# Machine-learning estimates for known or invented materials (not first-principles results)

Au(100)–BiOBr monolayer interface; ML-r2SCAN+rVV10 with HSE06 band edges (remark: this method failed a lab check); Schottky barrier to the conduction band -0.20 eV
C14H14N2O (space group P-1, no. 2); ML-r2SCAN+rVV10; predicted energy gap 2.92 eV
MgMnO3(2 1 0) surface (space group Pnma, no. 62); ML-DFT (r2SCAN); surface energy per unit area 1.53 J/m²
CrLa15Ni8O24F16 (space group P1, no. 1); ML-r2SCAN+U; K0 127 GPa
SiO2(001) (P4_12_12) covered by orthorhombic AlInN2(010) [wurtzite (10-10)]; ML-r2SCAN+rVV10 with HSE06 band edges; barrier height for holes going from AlInN2 to SiO2 2.28 eV
Be3Te2Se (space group Cm); ML-r2SCAN+rVV10; K0 65 GPa
MgPdGa (space group Pnma, no. 62); ML-DFT (r2SCAN); electron-phonon resistivity at 300 K 13.6 micro-ohm cm
Tl3UHf2O9 (space group P-3m1, no. 164); ML-r2SCAN+U; ΔEf -2.72 eV atom⁻¹
β-AlGa0.5In0.5O3/β-Al1.25In0.25Ga0.5O3 heterojunction on a (−201) β-Ga2O3 substrate; an ML model of a dielectric-dependent hybrid+SOC (remark: this method failed a lab check); barrier height for electrons going from β-AlIn0.5Ga0.5O3 to β-Al1.25In0.25Ga0.5O3 0.47 eV
NbPd3/InAs(001) Schottky junction; ML-DFT (r2SCAN); interfacial energy per unit area (γ_int) 0.54 J/m²
Pca21 HfO2(110) on Fd-3m CoCr2O4(110); ML-r2SCAN+rVV10 (remark: this method failed a lab check); work of separation (WoS) 2.74 J/m²
ZrCr2 on CdSe(000-1); ML-DFT (r2SCAN); interfacial energy per unit area (γ_int) -0.27 J/m²
amorphous SiO2/HfO2 interface modified by an oxide layer of 50 at.% Ba and 50 at.% Hg on a cation basis; ML-DFT (r2SCAN) (remark: a learned potential made the glass; this method failed a lab check; the HfO2 is largely crystalline); threshold voltage shift -1.173 V
CaBiO3 (space group R-3, no. 148), N replacing O (N_O), in the growth that favours it most; ML-r2SCAN with HSE06 band edges (remark: further charges may be stable); ΔHf (EF = E_VBM + Eg/2) 4.42 eV
VZn3/Si(110) Schottky junction, with segregated Mg; ML-DFT (r2SCAN); interfacial energy per unit area (γ_int) 0.77 J/m²
Sb (antimony) (space group R-3m, no. 166), aluminum dissolved at low concentration; ML-r2SCAN+rVV10; ΔH_sol (elemental solute reference) 0.34 eV
Sr2ZrTiO6 (space group I4mm), Ti and Zr on each other's sites, charge: 0; ML-DFT (r2SCAN); energy cost of swapping two nearby atoms -0.14 eV
InAl3Sb4 (space group Pmn21); ML-r2SCAN+rVV10; average electron effective mass 0.30 m0
amorphous Ba29As16Se55; ML-r2SCAN+rVV10 (remark: a learned potential made the glass); mass density 4.93 g/cm3
β-copper(I) thiocyanate (space group P6_3mc, no. 186), As replacing N (As_N); ML-r2SCAN with HSE06 band edges (remark: further charges may be stable); acceptor ionization energy (0/-1) 2.02 eV
Fe74P15Ta11 glass; ML-DFT (r2SCAN) (remark: a learned potential made the glass); mass density 8.78 g/cm3
CuS/CdSe(000-1) Schottky junction; ML-DFT (r2SCAN); interfacial energy per unit area (γ_int) 0.46 J/m²
Ga3La(OH)12 (space group R-3); ML-r2SCAN+rVV10; ΔEf -1.61 eV atom⁻¹
Y4ThO4S4 (space group I-4, no. 82); ML-r2SCAN+rVV10; K0 109 GPa
CsBe2ScAl6V2O18 (space group R-3m, no. 166); ML-DFT (r2SCAN); predicted energy gap 3.40 eV
Au (gold), titanium dissolved at low concentration; ML-DFT (r2SCAN); ΔH_sol (elemental solute reference) -1.16 eV
amorphous Ge24As41Te35; ML-r2SCAN+rVV10 (remark: a learned potential made the glass); formation energy per atom 0.09 eV atom⁻¹
β-Al0.25In0.5Ga1.25O3/β-Ga0.5Al1.5O3 heterojunction on a (001) β-Al0.5Ga1.5O3 substrate; an ML model of a dielectric-dependent hybrid+SOC (remark: this method failed a lab check); barrier height for holes going from β-Al0.25In0.5Ga1.25O3 to β-Al1.5Ga0.5O3 0.56 eV
Ca2Ag6Sn (space group C2/m, no. 12); ML-DFT (r2SCAN); ΔEf -0.23 eV atom⁻¹
ZrGa/InGaP2(001) Schottky junction; ML-DFT (r2SCAN); interfacial energy per unit area (γ_int) -0.36 J/m²
hexagonal CuAlO2(10-10) covered by cubic InP(110), lattice match 2; ML-r2SCAN+rVV10 with HSE06 band edges; barrier height for holes going from InP to CuAlO2 0.80 eV
Sc5Se8 (space group C2/m), Sc and Se on each other's sites, charge: 0; ML-r2SCAN+rVV10; energy cost of swapping two nearby atoms 3.91 eV